We used a machine-learned model to estimate what the named method would give for every value below; these are not calculations or measurements. Some random noise has been added.

The entry for a vacant site bordered by two Al and one Mg in substitutional positions in Si records the ML-estimated HSE06 total association energy (energy released when the vacancy and all dopants come together, all species neutral) as 4.0 eV.
The ML-estimated r2SCAN data give the work of separation (relaxed separated slabs minus the joined interface, per unit area, with the impurity on its preferred side) for a layer of Pb(001) on a substrate of Fe2P-type Pd2Si(10-11) with 8.2e14 Cl atoms per square centimetre sandwiched between them (remark: not checked against measurements) as 0.49 J/m².
In the ML-estimated HSE06 description of a defect pair in rock-salt MgO with an interstitial F atom next to substitutional H on the O site, the pair binding strength (energy by which the neutral pair lies below its separate neutral constituents) is about 4.1 eV.
For a complex of interstitial Mo and a substitutional O atom at nearest-neighbour separation in Si (Fd-3m), ML-estimated HSE06 gives the pair binding energy (energy of the isolated neutral defects minus that of the neutral pair) as 2.0 eV.
For the interfacial segregation energy for an interstitial Fe atom sitting between the EuSi2 film and the Si(110) surface (remark: an idealized interface), the ML-estimated r2SCAN value is about -3.1 eV.
The pair stabilization energy (energy saved by combining two neutral defects into a neutral complex) for wurtzite ZnO containing As on the Zn sublattice and P on the O sublattice as nearest neighbours, according to ML-estimated HSE06, is 2.6 eV.
Density functional theory with ML-estimated HSE06 puts the pair binding energy (neutral charge states, negative if unbound) for P on the W sublattice directly beside the V_Se defect in bulk 2H-WSe2 at about 1.8 eV.
Property: relaxed interfacial work of separation; system: the CuZn(110)/CuAl2-type Ni2B(101) interface with N at 0.19 monolayer coverage (remark: this method has passed no lab check, and failed one on pairs that react); ML-estimated r2SCAN+rVV10 value: 2.7 J/m².
Property: best-site segregation energy (interface minus semiconductor interior); system: Al on the Si sublattice at the interface of Zr5Ge3 on Si(110) (remark: an idealized interface); ML-estimated r2SCAN value: -1.6 eV.
The ML-estimated r2SCAN+rVV10 prediction for the work of separation of Fe(110) deposited over B at an areal density of 9.0 nm^-2 on Co-ended FeSi-type CoSi(111) (remark: this method has passed no lab check, and failed one on pairs that react) is about 3.5 J/m².
ML-estimated HSE06 predicts the pair dissociation energy (energy needed to split the neutral pair into isolated neutral defects) for the first-neighbour pair formed by Mn at an interstitial site and Ru at an interstitial site in HfO2 (P21/c) to be 0.41 eV.
The ML-estimated HSE06 functional places the binding energy (cost of moving the two defects far apart, all species neutral) for Ge occupying one Si site and the Br_N substitutional defect in adjacent positions in the β-Si3N4 lattice at 1.56 eV.
As for bulk 2H-WS2 with interstitial Co sitting right next to H substituting for S, the association energy (energy released on pairing, with all species neutral) with ML-estimated HSE06 comes out at about 0.8 eV.
Turning to Cr(110) on TaN(110) (rock salt structure) with an amount of B equivalent to 0.83 ML between them (remark: this method has passed no lab check, and failed one on pairs that react), the ML-estimated r2SCAN+rVV10 relaxed work of adhesion amounts to 3.6 J/m2.
Using ML-estimated r2SCAN, we find that the interfacial work of separation (both surfaces relaxed, impurity retained by the one that binds it more strongly) for Ir(111) on wolframite-type MgWO4(010) with 2/3 ML of S trapped beneath the film (remark: not checked against measurements) is about 0.2 J/m².
The dopant segregation energy (best interface site relative to the semiconductor interior, negative if the interface is preferred) obtained with ML-estimated r2SCAN for an interstitial Zr atom at the Sn (white tin)/Si(110) interface (remark: an idealized interface) is about -2.9 eV.
The ML-estimated r2SCAN+rVV10 data give the relaxed interfacial work of separation for CoAl(110) on Al-ended aluminium diboride-type AlB2(0001) with N at 0.19 monolayer coverage where the two meet (remark: this method has passed no lab check, and failed one on pairs that react) as 2.59 J/m².
At the ML-estimated HSE06 level, the neutral complex binding energy for a pair of adjacent defects in rutile TiO2 comprising Ba on the Ti sublattice and an extra Ni atom between lattice sites is about 4.04 eV.
